Learned estimates of DFT results for known or invented materials (not first-principles results)

- Pa₃Mg intermetallic (Pnma, no. 62): ML-DFT-r2SCAN (remark: without LO-TO splitting) top optical phonon 203 cm-1
- LiIn₃Al₂As₄Se₂ (P4̄m2, no. 115): ML-DFT-HSE06 predicted band gap 1.5 eV